Surrogate-model predictions

I4/mcm Mo5Ge3(110) on P63/mmc V2AlC(0001) / ML-r²SCAN+rVV10 / work per unit area to separate the interface into two free surfaces: 4.83 J m-2
NdCd(100) with an Al(100) overlayer / ML-r²SCAN+rVV10 / work per unit area to separate the interface into two free surfaces: 2.17 J m-2
FeRh(110) with a Ru(0001) overlayer / ML-r²SCAN+rVV10 / work per unit area to separate the interface into two free surfaces: 4.63 J m-2
Al(100) with a Nb(100) overlayer / ML-r²SCAN+rVV10 / work per unit area to separate the interface into two free surfaces: 3.62 J m-2
Nb(110) with a cubic La(111) overlayer / ML-r²SCAN+rVV10 / work per unit area to separate the interface into two free surfaces: 2.78 J m-2
MgF2(110) with a Tb(0001) overlayer / ML-r²SCAN+rVV10 (remark: this method failed a lab check: work of separation) / work per unit area to separate the interface into two free surfaces: 0.94 J m-2
Ba2HfS4(001) with a Co2Si(100) overlayer / ML-r²SCAN+rVV10 (remark: this method failed a lab check: work of separation) / work per unit area to separate the interface into two free surfaces: 1.92 J m-2
CoSn(10-10) with an A15 W(100) overlayer / ML-r²SCAN+rVV10 / work per unit area to separate the interface into two free surfaces: 4.53 J m-2
Cd(0001) on InTaO4(−111) (wolframite structure) / ML-r²SCAN+rVV10 (remark: this method failed a lab check: a work of adhesion's change between two substrates) / reversible work per unit area to separate the interface into two free surfaces: 0.59 J m-2
Ac(100) with a Co2B(101) overlayer / ML-r²SCAN+rVV10 / work per unit area to separate the interface into two free surfaces: 3.37 J m-2
P42/mnm ZnF2(101) on F-43m BAs(111)A / ML-r²SCAN+rVV10 / work per unit area to separate the interface into two free surfaces: 0.61 J m-2
P6/mmm FeSn(10-10) on I41/amd TiO2(101) / ML-r²SCAN+rVV10 (remark: this method failed a lab check: work of separation) / work per unit area to separate the interface into two free surfaces: 0.62 J m-2
Ag2O(100) with an Al(111) overlayer / ML-r²SCAN+rVV10 (remark: this method failed a lab check: work of separation) / work per unit area to separate the interface into two free surfaces: 2.96 J m-2
V3B2(100) with a Ti3AlN(100) overlayer / ML-r²SCAN+rVV10 / work per unit area to separate the interface into two free surfaces: 4.53 J m-2
KPrTe2(10-14) with a SnO2(100) overlayer / ML-r²SCAN+rVV10 / work per unit area to separate the interface into two free surfaces: 0.96 J m-2
Os(0001) deposited on TiB(210) / ML-r²SCAN+rVV10 (remark: this method has passed no lab check, and failed one on pairs that react) / reversible work per unit area to separate the interface into two free surfaces: 5.82 J m-2
Cu2MgSiS4(010) with a CaZn2P2(10-11) overlayer / ML-r²SCAN+rVV10 / work per unit area to separate the interface into two free surfaces: 0.46 J m-2
CaCl2(100) with a Zr2Si(101) overlayer / ML-r²SCAN+rVV10 (remark: this method failed a lab check: work of separation) / work per unit area to separate the interface into two free surfaces: 0.78 J m-2
RbNdSe2(10-14) with a V2C(010) overlayer / ML-r²SCAN+rVV10 (remark: this method failed a lab check: work of separation) / work per unit area to separate the interface into two free surfaces: 1.45 J m-2
YAg(100) with a ThTe(110) overlayer / ML-r²SCAN+rVV10 / work per unit area to separate the interface into two free surfaces: 1.67 J m-2
WO3(001) with an Er(10-10) overlayer / ML-r²SCAN+rVV10 (remark: this method failed a lab check: work of separation) / work per unit area to separate the interface into two free surfaces: 4.23 J m-2
Fm-3m Cu(110) on F-43m BeS(100) / ML-r²SCAN+rVV10 (remark: this method failed a lab check: work of separation) / work per unit area to separate the interface into two free surfaces: 1.49 J m-2
CoF2(110) with an Al(110) overlayer / ML-r²SCAN+rVV10 (remark: this method failed a lab check: work of separation) / work per unit area to separate the interface into two free surfaces: 1.13 J m-2
Cmcm Hf3AlN(010) on I41/amd HfSiO4(101) / ML-r²SCAN+rVV10 (remark: this method failed a lab check: work of separation) / work per unit area to separate the interface into two free surfaces: 2.11 J m-2
Zr(0001) deposited on Ta2B(101) / ML-r²SCAN+rVV10 (remark: this method has passed no lab check, and failed one on pairs that react) / reversible work per unit area to separate the interface into two free surfaces: 4.46 J m-2
Cd(0001) deposited on B-terminated MgB2(0001) / ML-r²SCAN+rVV10 (remark: this method has passed no lab check, and failed one on pairs that react) / reversible work per unit area to separate the interface into two free surfaces: 2.14 J m-2
Sr2Nb2O7(010) with a HfSiO4(101) overlayer / ML-r²SCAN+rVV10 / work per unit area to separate the interface into two free surfaces: 1.22 J m-2
Cu(001) deposited on Pd2Si(10−11) / ML-r²SCAN+rVV10 (remark: this method has passed no lab check, and failed one on pairs that react) / reversible work per unit area to separate the interface into two free surfaces: 2.73 J m-2
P63/mmc C(0001) on Pm-3m Ti3AlC(100) / ML-r²SCAN+rVV10 / work per unit area to separate the interface into two free surfaces: 0.86 J m-2
Pm-3m NdCd(111) on Fm-3m BaS(100) / ML-r²SCAN+rVV10 (remark: this method failed a lab check: work of separation) / work per unit area to separate the interface into two free surfaces: 0.91 J m-2
CsO(011) with a Sn(110) overlayer / ML-r²SCAN+rVV10 (remark: this method failed a lab check: work of separation) / work per unit area to separate the interface into two free surfaces: 0.35 J m-2
Pt(001) deposited on SnO(001) / ML-r²SCAN+rVV10 (remark: this method failed a lab check: a work of adhesion's change between two substrates) / reversible work per unit area to separate the interface into two free surfaces: 2.55 J m-2